A fitted model's guesses for materials that may not exist:

ML-hybrid DFT (HSE06) run on InAsTe3 (Cmc21), (310) surface, from the bulk band edges finished: ionization potential = 5.29 eV
ML-r²SCAN+rVV10 run on amorphous As₅₃Te₄₇ (remark: a learned potential made the glass) finished: mass density = 5.31 g/cc
ML-DFT (r2SCAN) run on TiPdGe/AlGaN₂(0001̄) contact finished: interfacial energy per unit area (γ_int) = 0.01 J/m²
ML-DFT (r2SCAN) run on Pt₂Pd₂Ir₄Sn₃U (Imma) finished: predicted E_gap = 0.00 eV
ML-r²SCAN+U and HSE06 run on GeZrO₃ (Pnma) finished: static relative permittivity = 27.6
ML-hybrid DFT (HSE06) run on Sr₈P₅F (I4̄) finished: predicted E_gap = 2.04 eV
ML-DFT (r2SCAN) run on W₂₄Zn₁₄Mg₂Sr₇Ba (P6/mmm) finished: plasma frequency = 2.67 eV
ML-DFT (r2SCAN) run on Ti2V2W3Zn (P4/mmm) finished: shear modulus μ = 57 GPa
ML-r²SCAN+rVV10 run on WBi₂Cd₃ZrO₁₁ (I4̄2m) finished: B_0 = 114 GPa
ML-DFT (r2SCAN) run on PdSrBaF₆(131) slab (Aea2) finished: ionization potential = 6.14 eV
ML-r²SCAN+rVV10 with HSE06 band edges run on hexagonal Pd₂Si(101̄0)/cubic PtP₂(100) (remark: this method failed a lab check) finished: electron barrier height = 1.05 eV
ML-r²SCAN+rVV10 run on monolayer PtS2 on VSe2 finished: ideal work of separation (unrelaxed) = 0.30 J/m²